Predictions of a model fitted to DFT (not simulated directly).

Er5Ga3 on 6H-SiC(0001) by ML-r²SCAN -> interface energy E_int 1.27 J m-2